According to ML-r2SCAN+rVV10 with HSE06 band edges, R-3m AgScO2(01-12) on P42/mnm MgF2(100) has a valence offset (film less substrate) of 4.53 eV.